Compound  Space group  Case  Theory  Result
ZnSeO3·H2O  P21/c  -  ML-r2SCAN+rVV10  effective mass (holes) 3.9 m0
Cs5 H13 K2 Mg3  P2_1/c  -  ML-DFT-r2SCAN  effective mass (holes) 2.82 m0
Co2 O48 P6 Pa3 Sb3 V6  P-1  -  ML-r2SCAN+U  effective mass (holes) 12.4 m0
Cl5 Cs1 I3 K1  P2/m  -  ML-r2SCAN+rVV10  effective mass (holes) 2.65 m0
Y2PO5  C2/c  -  ML-r2SCAN+U  effective mass (holes) 4.4 m0
Rb2TiSb2  Ibam  -  ML-r2SCAN+rVV10  effective mass (holes) 0.52 m0
Ag2 Ba1 La2 S6 Zn1  P-1  -  ML-r2SCAN+rVV10  effective mass (holes) 1.10 m0
Cu1 F4 Tc1  C2/c  -  ML-r2SCAN+rVV10  effective mass (holes) 8.0 m0
C2 Na1 O8 Ra2 S1 Sb1  P2/m  -  ML-r2SCAN+rVV10  effective mass (holes) 3.3 m0
Tl2Np2SnO6  C2/m  -  ML-r2SCAN+rVV10  effective mass (holes) 5.9 m0
As2 K2 Lu1 Na1  Ibam  -  ML-r2SCAN+rVV10  effective mass (holes) 1.26 m0
Mg2GeS4  Pnma  -  ML-DFT-r2SCAN  effective mass (holes) 1.31 m0
Na2HPO3·5H2O  Pmn2_1  -  ML-DFT-r2SCAN  effective mass (holes) 23.7 m0
K2Hf(PO4)2  P-3  -  ML-DFT-r2SCAN  effective mass (holes) 13.5 m0
Fe3 Mg1 O6  P2_1/c  -  ML-r2SCAN+U  effective mass (holes) 5.2 m0
C11H11BrO2S  P-1  -  ML-r2SCAN+rVV10  effective mass (holes) 8.2 m0
Ga1 P1 S1 Zn1  P3m1  -  ML-HSE06 with spin-orbit coupling where it matters, averaged at 300 K, over all directions  HSE06 mean hole effective mass mh* 0.56 m0
MgBe7Sn4HgTe13  C2/m  -  ML-r2SCAN+rVV10  effective mass (holes) 0.37 m0
ZnLa2O4  P2  -  ML-r2SCAN+U  effective mass (holes) 2.37 m0
Nd1 O4 Y1  Cm  -  ML-DFT-r2SCAN  effective mass (holes) 2.35 m0
Be2Ag3HgH3I12  P-1  -  ML-r2SCAN+rVV10  effective mass (holes) 1.83 m0
SrIn2Se2S2  Cccm  -  ML-r2SCAN+rVV10  effective mass (holes) 0.89 m0
O6 Sc3 Tm1  P-1  -  ML-DFT-r2SCAN  effective mass (holes) 2.96 m0
O12 Sm2 W3  P-4n2  -  ML-DFT-r2SCAN  effective mass (holes) 16.6 m0
Cl2 Hf1 Se4 W1  C2  -  ML-r2SCAN+rVV10  effective mass (holes) 0.92 m0
Bi1 Br6 Cs1 Mg1  P312  -  ML-r2SCAN+rVV10  effective mass (holes) 11.2 m0
Cs4 Ni3 O7  C2/m  -  ML-r2SCAN+U  effective mass (holes) 11.1 m0
Mg2 Sc2 Te5  C2/c  -  ML-r2SCAN+rVV10  effective mass (holes) 0.45 m0
Ba1 F6 Sr1 Ti1  P2/c  -  ML-r2SCAN+U  effective mass (holes) 27.3 m0
C13H8ClNOP  P2_1  -  ML-r2SCAN+rVV10  effective mass (holes) 7.1 m0
Au3 Ba1 Ga1 S4  Pc  carriers: both  ML-HSE06 with spin-orbit coupling where it matters, averaged at 300 K, over all directions  HSE06 mean hole effective mass mh* 0.73 m0
C13H9N2O3ReS  P-1  -  ML-DFT-r2SCAN  effective mass (holes) 13.4 m0